Properties predicted by machine learning for real and hypothetical materials (not simulated directly)

1L BiOI supported on IrO$_{2}$(110); ML-r2SCAN+rVV10; unrelaxed work of adhesion: 0.7 J m-2